Estimates, from a fitted model

# ML-estimated Young's modulus [GPa]; ML-estimated mean atomic volume [Å³]
Pd0.95Pt0.05 137 14.86
Hf0.33Zr0.67B2 527 10.06
monoclinic CuH6Br0.95Cl0.05N2 (C2/c) 24.7 11.37
cubic Sr0.85Ca0.15 (Fm-3m) 14.0 54.0
TiZnBi2Pd2 81 20.9
TiNiRu 237 13.42
Zr2Al0.5CN0.5 289 14.79
Mn0.33Al0.67Ni3 218 11.46
cubic HfZrMnVSi4 (Fm-3m) 255 14.90
In0.33Gd1.67Si2O7 152 12.63
cubic HfZrTiNbNiC5 (Fm-3m) 367 11.19
CaSm2Al2O7 260 11.19
Ir0.3Pd0.7 233 14.46
SmCu2P2 144 16.47
ZrTi4NO4 (Fm-3m) 269 10.95
AsCoEr 155 17.20
ZnNi2S 119 13.04
ZnH4C4N6O2 24.3 11.27
cubic ZrTaTiNbNiC5 (Fm-3m) 387 10.90
VTaTi 106 16.69
Eu0.37K0.63Co1.96As2 78 18.63
cubic Pb0.951Pt0.25Au1.75 (Fd-3m) 67 20.3
ordered YSi2Sn1.5Ge0.5 91 22.0
HfNiSb 159 17.40